Formula  Symmetry  Functional  Estimated E_gap [eV]
UH2Br  R-3m  ML-HSE06  1.45
Cs5LuNi4O10  I-4  ML-HSE06  2.56
AgZnBSe3  P21  ML-HSE06  2.45
RbLiGaF5  P1  ML-HSE06  8.28
KCuPSnSe2  P21/c  an ML model of an optimally tuned hybrid with spin-orbit coupling  1.78
Ba4Zn3ScO12  R-3m  ML-HSE06  0.00
OsSc6Br10  P-1  ML-HSE06  0.80
NaRhB14  Imma  ML-HSE06  1.20